Estimated by a model fitted to DFT

Fd-3m TiW(100) [bcc (100)] on I41/amd GdVO4(110)
functional: ML-predicted r2SCAN+rVV10
remark: this method failed a lab check: work of separation
work of separation (WoS): 2.2 J/m²

Cmcm NiB(010) on Fm-3m BaF2(110)
functional: ML-predicted r2SCAN+rVV10
remark: this method failed a lab check: work of separation
work of separation (WoS): 0.5 J/m²

MoO2 (101) [P4_2/mnm] on top of SiO2 (101) [P4_12_12]
functional: ML-predicted r2SCAN+rVV10
remark: this method failed a lab check: work of separation
work of separation (WoS): 2.86 J/m²

Ba (110)/AlN (10−10) (wurtzite structure)
functional: ML-predicted r2SCAN+rVV10
remark: this method failed its lab check
interfacial cleavage energy: 1.58 J/m²